Estimates, from a fitted model

For each compound: ML-estimated static dielectric constant; ML-estimated T_m [K]; ML-estimated thermal conductivity [W/(cm K)]; ML-estimated Debye temperature [K]
Ca0.11Sr0.89MnO3 = 52 1811 0.0278 520
Zr0.2425Hf0.25Ti0.25Sn0.25Ge0.0075O2 = 27 1981 0.0286 490
Mg0.81Fe0.19SiO3 = 7.2 1653 0.0430 711
Li2MgTiS4 = 24 1273 0.0160 392
GdBa4B3O10 = 12 1784 0.0152 337
Sr3BaO4 = 20 2393 0.0274 374
Mg4PrB3O10 = 10 1627 0.0289 598
Ca4RuO6 = 15 1992 0.0303 451
Co0.9Mn0.1F2 = 5.9 1286 0.0406 418
HoTeP3Cl = 14 1159 0.0177 240
EuTiNbO6 = 34 1968 0.0288 470
Ba2Mg0.78Zn0.22MoO6 = 21 1955 0.0308 429
Cs3Ta9(TeO8)4 = 49 1598 0.0180 316
Y2TeS2 = 14 1922 0.0272 251
CrSb2S4 = 43 972 0.0121 244
Si2BiHPd2O8 = 9 1204 0.0277 338
BaHg3O9N2 = 11 811 0.0091 190
CaAlGeF7 = 9 817 0.0153 350
Ba2Ca2Tm2Si4O15 = 11 2033 0.0199 460
Na3VO4 = 6.9 1215 0.0262 427
Fe4BiB3O10 = 12 1363 0.0222 427
LaHfNbO6 = 32 2210 0.0231 410
silver metaborate = 7.5 1048 0.0289 280
TbSnNbO6 = 20 2004 0.0294 461
LiNO2 = 5.8 524 0.0254 359
Ba2Ce0.018TbNb0.9As0.1O6.04 = 36 2528 0.0243 426
RbYO2 = 13 2135 0.0414 400
CaNi3Hf4O12 = 23 2288 0.0292 505
SmGeBO5 = 11 1691 0.0308 516
Te3(BiO3)4 (space group I-43d, No. 220) = 29 1102 0.0131 239
LiNdNb2O7 = 34 1664 0.0127 431
NaSc(SO4)2 = 7.5 1133 0.0311 437